## (11-21) Ga3V2Si3 surface in P63/mcm
ML-r2SCAN results
work function: 4.42 eV

## (11-22) Pr5Tl3 surface in P63/mcm
ML-r2SCAN results
work function: 3.20 eV

## (11-22) Hf4GaPN2 surface in P-6m2
ML-r²SCAN+rVV10 results
work function: 3.67 eV

## Pt3Ga2GeSi3 in Pmmn, (021) surface
ML-r2SCAN results
work function: 4.77 eV